Source of all values: a machine-learned model estimating the named method's output, not calculations or measurements. Some random noise has been added.

For a complex of interstitial Mn and substitutional Se on the N site at nearest-neighbour separation in cubic BN, the ML-HSE06 pair binding strength (energy by which the neutral pair lies below its separate neutral constituents) is about 0.6 eV.
The ML-r2SCAN+rVV10 value of the interfacial work of separation (both surfaces relaxed, impurity retained by the one that binds it more strongly) for the Tl(0001)/Ga2O3(100) (β-gallia structure) interface with Si impurities at 1.1e15 cm⁻² (remark: this method failed a lab check: a work of adhesion's change between two substrates) is 0.59 J/m².
Modelling an interstitial Al atom placed at the La3Se4 (relaxed from COD 1537932)-on-Ge(001) interface (remark: an idealized interface) with ML-r2SCAN, one finds that the interface segregation energy (lowest-energy interface site minus semiconductor bulk site) is -1.66 eV.
Using ML-r2SCAN, we find that the interfacial segregation energy (energy at the preferred interface site, taking the semiconductor interior as zero) for an interstitial Ag atom at the boundary between Si(110) and a film of HfGe2 (C49) (remark: an idealized interface) is about -2.0 eV.
In ML-HSE06, the binding energy (energy released when two neutral defects form a neutral pair) associated with a pair of adjacent defects in Si2N2O comprising an interstitial Hf atom and P at a site normally held by N is about 1.1 eV.
For the F_i defect at the interface that Si(001) forms with ZrCr2 (remark: an idealized interface), we find the ML-r2SCAN segregation energy per dopant atom to be -1.4 eV.
With ML-r2SCAN+rVV10, the work of separation (relaxed, with the impurity staying on whichever surface gives the lower energy) for an interface holding 7.6e14 S atoms per square centimetre between Pd(001) and bixbyite-type Y2O3(110) (remark: this method failed a lab check: a work of adhesion's change between two substrates) is about 0.9 J/m2.
What does ML-HSE06 give for the binding energy (neutral pair relative to its separate neutral parts, positive if bound) of the nearest-neighbour configuration of S at a site normally held by O and the Fe interstitial in SiO2? 0.5 eV.
Modelling a vacancy whose nearest neighbours include three Zn and one Bi in Ge (Fd-3m) with ML-HSE06, one finds that the full dissociation energy (cost of separating the cluster into a vacancy and individual dopants, all neutral) is 4.9 eV.
ML-HSE06 predicts the pair dissociation energy (energy needed to split the neutral pair into isolated neutral defects) for H at a site normally held by O in the first coordination shell of Zr on the Al sublattice in α-Al2O3 to be 2.99 eV.
The ML-r2SCAN number for the interfacial segregation energy (energy at the preferred interface site, taking the semiconductor interior as zero) of one B atom in an interstitial position placed at the Gd3Si5-on-SiGe(110) interface (remark: an idealized interface) is -4.39 eV.
The ML-HSE06 value of the pair binding energy for Zn at an interstitial site next to Nb at an interstitial site in Si (remark: all defects neutral) is about 1.2 eV.
Going by ML-r2SCAN, the energy of segregation (dopant at the optimal interface site minus dopant in the semiconductor) for a single Ta interstitial at the Si(001) face beneath a layer of VGe2 (remark: an idealized interface) should be -1.74 eV.
Estimated segregation energy (minimum dopant energy over interface sites minus its energy within the semiconductor) for the Ag_i defect at the interface of Zr3Si2 on Ge(111) (remark: an idealized interface) (ML-r2SCAN): -2.4 eV.
